rhombohedral Ge2Te (R-3m) by ML-HSE => predicted band gap 0.00 eV
orthorhombic strontium cobaltate (Cmc2_1) by ML-HSE => predicted band gap 0.88 eV
orthorhombic Ba2ZnSe3 (Pnma) by ML-HSE => predicted band gap 2.61 eV
monoclinic WSnO3 (P2_1/c) by ML-HSE => predicted band gap 0.40 eV
triclinic K5Li(C2O4)3 (P-1) by ML-HSE => predicted band gap 5.30 eV
monoclinic nickel(II) metavanadate (P2_1/c) by ML-HSE => predicted band gap 2.83 eV
triclinic Ag8Cd4Ge4Te7Se8S (P1) by ML-G0W0 with spin-orbit coupling => predicted band gap 0.91 eV
Li3IrBr8 (C2) by ML-HSE => predicted band gap 0.70 eV
triclinic C2H14F2Fe2Ge2O10Te2 (P-1) by ML-HSE => predicted band gap 3.20 eV
tetragonal KTlF4 (I4mm) by ML-HSE => predicted band gap 4.50 eV
trigonal In2GaGeS3 (P-3m1) by ML-HSE06+D3 => predicted band gap 1.03 eV
orthorhombic Li10AlInGe4O16 (Cmm2) by ML-HSE => predicted band gap 5.13 eV